{"compound": "monoclinic Ra2Ba2O(O2)3", "space_group": "P2/m, No. 10", "method": "ML-r2SCAN+rVV10", "electron effective mass [m_e]": 0.8}
{"compound": "monoclinic SrCuAsSe3", "space_group": "P21/m, No. 11", "method": "ML-hybrid DFT (HSE06)", "estimated band gap [eV]": 1.0}